Machine-learning estimates for materials that may not exist (not first-principles results):

We ran ML-r2SCAN+rVV10 with HSE06 band edges on vanadium (110) deposited on magnesium orthosilicate (100) and found that its electron barrier is 2.30 eV.